Crystal; Space group; System; Functional; Result
CaPd5Pt42 (0001) surface; No. 164; -; ML-RPBE; adsorption energy of H by RPBE -0.45 eV
YN (100) surface; No. 225; -; ML-BEEF-vdW, on RPBE's structures; adsorption energy of OH by BEEF-vdW 0.04 eV
Ag5F6 (001) surface; No. 12; -; an ML model of the study of adsorption in HSE06+D4 (starting from r2SCAN's structures); adsorption energy of CO by HSE06+D4 -0.51 eV
Mg3Ru6HgGa2 (112) surface; No. 139; -; ML-RPBE; adsorption energy of O by RPBE -0.56 eV
Dy2GeO5 (001) surface; No. 15; -; an ML model of the study of adsorption in HSE06 (starting from r2SCAN+rVV10's structures); adsorption energy of H by HSE06 0.92 eV
Ge4OsRu7O16 (101) surface; No. 119; -; ML-r2SCAN; adsorption energy of F by r2SCAN -0.92 eV
IrCu2; Pa-3; (100) surface; ML-RPBE; adsorption energy of CH3 by RPBE 0.68 eV
HfIr3 (0001) surface; No. 194; -; an ML model of the study of adsorption in HSE06+D4 (starting from r2SCAN's structures); adsorption energy of OH by HSE06+D4 -0.96 eV
HfSnO4 (010) surface; No. 13; -; an ML model of the study of adsorption in HSE06+D4 (starting from r2SCAN's structures); adsorption energy of H by HSE06+D4 -0.63 eV
Sr2Ir2In (001) surface; No. 71; -; ML-RPBE; adsorption energy of H by RPBE -0.36 eV
HfTi4Bi (110) surface; No. 12; -; ML-RPBE; adsorption energy of O by RPBE -3.01 eV
CsOCN (010) surface; No. 62; -; ML-RPBE; adsorption energy of O by RPBE 2.87 eV
RuSi (101) surface; No. 62; -; ML-RPBE; adsorption energy of O by RPBE -0.08 eV
Fe3B (100) surface; No. 82; -; ML-RPBE; adsorption energy of OH by RPBE -0.63 eV
BaPd3Bi2 (100) surface; No. 12; -; ML-r2SCAN; adsorption energy of O by r2SCAN -0.16 eV
Ba6TeS5 (31-2) surface; No. 12; -; an ML model of the study of adsorption in HSE06+D4 (starting from r2SCAN+rVV10's structures); adsorption energy of H by HSE06+D4 1.18 eV
RbIn6Lu (0001) surface; No. 166; -; ML-RPBE; adsorption energy of C by RPBE 4.02 eV
Mo2CoP3; P63/mmc; (10-16) surface; ML-r2SCAN; adsorption energy of H by r2SCAN -0.77 eV
CuAlSi (110) surface; No. 216; -; ML-r2SCAN; adsorption energy of H by r2SCAN -0.28 eV
Rh4Ir5; Immm; (010) surface; an ML model of the study of adsorption in HSE06 (starting from r2SCAN's structures); adsorption energy of F by HSE06 0.17 eV
Sb4ICl3 (100) surface; No. 36; -; an ML model of the study of adsorption in HSE06 (starting from r2SCAN+rVV10's structures); adsorption energy of CO by HSE06 0.08 eV
Re2Nb3Si4 (110) surface; No. 14; -; ML-RPBE; adsorption energy of CO by RPBE -1.85 eV
Y3Pt7Ge2 (021) surface; No. 65; -; ML-RPBE; adsorption energy of CO by RPBE -1.24 eV
Zr5Nb3S8 (10-11) surface; No. 191; -; an ML model of the study of adsorption in HSE06+D4 (starting from r2SCAN's structures); adsorption energy of H by HSE06+D4 -1.15 eV
CaSi2; P-3m1; (10-10) surface; an ML model of the study of adsorption in HSE06 (starting from r2SCAN+rVV10's structures); adsorption energy of CO by HSE06 -0.72 eV
MoGe2; P6222; (0001) surface; ML-RPBE; adsorption energy of S by RPBE -1.21 eV
Ta5VW2 (105) surface; No. 139; -; ML-RPBE; adsorption energy of CO by RPBE -2.43 eV
Y2C (210) surface; No. 227; -; ML-RPBE; adsorption energy of OH by RPBE -2.60 eV
In19Y5 (116) surface; No. 123; -; ML-RPBE; adsorption energy of OH by RPBE -1.08 eV
CaLaPd4; F-43m; (110) surface; ML-RPBE; adsorption energy of O by RPBE -1.17 eV
Sc3Ga5O12; Ia-3d; (110) surface; an ML model of the study of adsorption in HSE06+D4 (starting from r2SCAN's structures); adsorption energy of F by HSE06+D4 -0.49 eV
CaLa2Pd4Ge3 (113) surface; No. 115; -; an ML model of the study of adsorption in HSE06 (starting from r2SCAN+rVV10's structures); adsorption energy of C by HSE06 3.04 eV